Surrogate-model predictions

| crystal | method | remark | work of separation [J/m²] |
|---|---|---|---|
| fcc Cu(110) on monoclinic Sr<sub>2</sub>Ru<sub>3</sub>O<sub>10</sub>(100) | surrogate r2SCAN+rVV10 | - | 1.78 |
| P212121 BaGeO3(001) on P-3m1 SrMg2Sb2(0001) | surrogate r2SCAN+rVV10 | - | 0.82 |
| WC-type ZrTe(11-20) on hexagonal Sc<sub>5</sub>Ge<sub>3</sub>(0001) | surrogate r2SCAN+rVV10 | - | 1.98 |
| orthorhombic MgGeN<sub>2</sub>(010) on monoclinic NdNbO<sub>4</sub>(010) | surrogate r2SCAN+rVV10 | - | 1.98 |
| PtSi(210)/Sr(001) interface | surrogate r2SCAN+rVV10 | this method has passed no lab check, and failed one on pairs that react | 2.18 |
| hexagonal NiSb(10-11) on hexagonal ZnO(0001)A | surrogate r2SCAN+rVV10 | this method failed a lab check: work of separation | 1.56 |
| orthorhombic PtSi(100) on hexagonal CaAgP(10-10) | surrogate r2SCAN+rVV10 | this method failed a lab check: work of separation | 2.37 |
| fcc Pd(100) on bcc Li(110) | surrogate r2SCAN+rVV10 | - | 3.38 |